Estimated by a model fitted to DFT

formula & method & remark & ideal work of separation [J/m2] \\
\hline
Pm-3m YAg(110) on P4/mmm NbRu(110) & ML-r2SCAN+rVV10 & - & 3.2 \\
PdGe(011) grown on Th(100) & ML-r2SCAN+rVV10 & - & 3.1 \\
Hf(0001)/B-terminated YB2(0001) (aluminium diboride type) interface & ML-r2SCAN+rVV10 & this method has passed no lab check, and failed one on pairs that react & 7.6 \\
I4/mmm Pa(110) on C2/m Ga2O3(100) & ML-r2SCAN+rVV10 & this method failed a lab check: work of separation & 2.6 \\